ML estimates for known or invented materials:

formula & space group & system & theory & γ$_{surf}$ [J/m^2] \\
\hline
FrPCl6 & C2/c & (20-1) surface & ML-r2SCAN+rVV10 & 0.17 \\
francium lead iodide (FrPb$_{2}$I$_{5}$) & I4/mcm & (111) facet & ML-r2SCAN+rVV10 & 0.24 \\